Machine-learning estimates for possibly hypothetical materials:

formula; space group; method; result
Rb2NaCeCl6; Fm-3m; ML-r2SCAN+rVV10; E(VB) − E(VB−1) in the spin channel of the valence-band maximum 2.102 eV
lead diselenide (PbSe2); Pa-3; ML-r2SCAN + SOC; spin-splitting coefficient αCB 0.0000 eV Å
Sr3Ag2Mg7; Immm; ML-r2SCAN; R at λ = 450 nm 68.1 %
barium gadolinium tantalum oxide (Ba2GdTaO6); Fm-3m; ML-r2SCAN shifted to the HSE06 gap; long-wavelength refractive index 2.01
Ba2YAlTe4; Pmm2; ML-r2SCAN; figure of merit ρ0λ 132 ×10⁻¹⁶ Ω m²
RbCu(SeO4)(OH); P2_1/m; ML-r2SCAN; estimated smallest direct band-gap energy Eg,dir 1.48 eV
HfGeTe4(010)/monoclinic HfZrO4(001) [ferroelectric hafnia (100)] stack; -; ML-r2SCAN+rVV10; dipole potential step across the interface -0.43 eV
BaLi2SnSeS3; P1; ML-r2SCAN+rVV10; single-crystal elastic constant C33 61 GPa